## Ni2Cu2Tl in Cmmm, orthorhombic, (100) surface plane
ML-DFT-r2SCAN results
workfunction: 4.27 eV

## Ti2CdOs in Fm-3m, cubic, (110) surface plane
ML-DFT-r2SCAN results
workfunction: 4.38 eV

## Ca12Cu6Ga in Im-3, cubic, (100) surface plane
ML-DFT-r2SCAN results
workfunction: 2.85 eV

## Ir3Mg5 in C2/c, monoclinic, (110) surface plane
ML-DFT-r2SCAN results
workfunction: 3.54 eV

## Pd2HfIn in P4/mmm, tetragonal, (112) surface plane
ML-DFT-r2SCAN results
workfunction: 4.17 eV

## Ca8Pt2Ge in Cm, monoclinic, (11-1) surface plane
ML-DFT-r2SCAN results
workfunction: 2.70 eV

## NaMg12Ti3CdIn3 in Cmmm, orthorhombic, (100) surface plane
ML-DFT-r2SCAN results
workfunction: 3.62 eV

## InHf6P3 in P21/m, (100) surface
ML-DFT-r2SCAN results
workfunction: 4.03 eV

## YFe3 in R-3m, rhombohedral, (02-21) surface plane
ML-DFT-r2SCAN results
workfunction: 3.35 eV

## Hf5As3S in P6_3/mcm, hexagonal, (21-30) surface plane
ML-DFT-PBEsol results
workfunction: 3.86 eV

## Y2Hg9Ge4F24 in P-1, triclinic, (001) surface plane
ML-r²SCAN+D4 results
workfunction: 4.57 eV

## PdIr2P4 in I4/mmm, tetragonal, (110) surface plane
ML-DFT-r2SCAN results
workfunction: 4.92 eV